To the reader: each result here is what a machine-learned model estimates the named functional would give, not a calculation or measurement. Some random noise has been added.

For Ca substituting for Zn as a nearest neighbour of one Mn atom in place of a host Zn atom in wurtzite ZnO, the binding energy (drop in energy from two distant neutral defects to one neutral pair) expected from ML-estimated HSE06 is 0.5 eV.
The ML-estimated HSE06 functional places the complex binding energy (sum of the two neutral formation energies minus that of the neutral pair) for Hf0.5Zr0.5O2 in hafnia's polar orthorhombic form, with Hf and Zr in alternate (001) planes containing Sc at a site normally held by Hf and the Co_i defect as nearest neighbours at 4.84 eV.
With exchange and correlation described by ML-estimated HSE06, the binding energy (neutral pair relative to its separate neutral parts, positive if bound) for one Al atom in an interstitial position adjacent to an empty Ga lattice site in GaSb (F-43m) is 3.65 eV.
Evaluating the neutral binding energy (referenced to the two isolated neutral defects, positive if pairing is favoured) for the H interstitial and the Ag_Cu substitutional defect in adjacent positions in the Cu2O lattice with ML-estimated HSE06 gives about 0.8 eV.
The ML-estimated HSE06 prediction for the defect-pair binding energy of an interstitial vanadium atom and the Cr_i defect side by side in ZnTe (F-43m) (remark: all defects neutral) is 3.08 eV.
Within the ML-estimated HSE06 approximation, the pair binding energy (energy of the isolated neutral defects minus that of the neutral pair) for a single Cr adatom and O substituting for S side by side in monolayer WS2 takes the value 1.6 eV.
